Estimates for ideal, clean interfaces

Compound & Functional & Remark & Work of separation W_sep [J m-2] \\
\hline
K2PtCl4 (201) with a HfH2 (101) overlayer & ML-predicted r2SCAN+rVV10 & this method failed a lab check: work of separation & 0.4 \\
SrMg2N2 (0001) with a Ho (0001) overlayer & ML-predicted r2SCAN+rVV10 & this method failed a lab check: work of separation & 1.9 \\
I-42m V3S(110) on Cmcm Ca3VN3(001) & ML-predicted r2SCAN+rVV10 & this method failed a lab check: work of separation & 2.1 \\
Y2Si2O7 (110) with a Pt5Se4 (001) overlayer & ML-predicted r2SCAN+rVV10 & this method failed a lab check: work of separation & 0.58 \\
Fm-3m CaF2(111) on P-3m1 CaMg2Sb2(0001) & ML-predicted r2SCAN+rVV10 & - & 0.71 \\
Cr2AlC (0001) with a PrB6 (111) overlayer & ML-predicted r2SCAN+rVV10 & - & 4.22 \\
Ir3Si4 (100) with a PrHg (110) overlayer & ML-predicted r2SCAN+rVV10 & - & 2.57 \\
RbTbSe2 (0001) with a cubic HfO2 (110) overlayer & ML-predicted r2SCAN+rVV10 & - & 0.27 \\